{"formula": "PuPoF", "sg": "P2₁/m, no. 11", "xc": "ML-r2SCAN", "valence-band hole effective mass [m_0]": 0.92}
{"formula": "Ca₂SCl₂", "sg": "P3̄m1, no. 164", "xc": "ML-r²SCAN+rVV10", "modulus of rigidity [GPa]": 15.4}
{"formula": "Ca₂Fe₂Se₃SO₁₆", "sg": "I4̄m2, no. 119", "xc": "ML-r²SCAN+U", "valence-band hole effective mass [m_0]": 14.7}
{"formula": "P213 CoSi(111) on F-43m AlAs(110)", "xc": "ML-r²SCAN+rVV10 with HSE06 band edges", "remark": "this method failed a lab check", "electron injection barrier [eV]": 0.92}
{"formula": "Cu10Si3", "sg": "P63/m", "case": "(21-30) surface", "xc": "ML-r2SCAN", "work function φ [eV]": 4.66}
{"formula": "Ba₃As₁₄(011)/vanadium pentoxide (001) heterojunction", "xc": "ML-r²SCAN+rVV10 with HSE06 band edges", "valence band lineup (film measured from the substrate) [eV]": 2.03}
{"formula": "TiVGaN", "sg": "P3̄m1, no. 164", "xc": "ML-r2SCAN", "average linear thermal expansion coefficient at 300 K [10⁻⁶/K]": 8.3}
{"formula": "amorphous alumina–largely disordered Y₃Ru interface, with 4.5 interfacial O atoms per nm²", "xc": "ML-r2SCAN", "remark": "a learned potential made the glass", "unrelaxed interfacial separation energy per unit area [J/m²]": 3.61}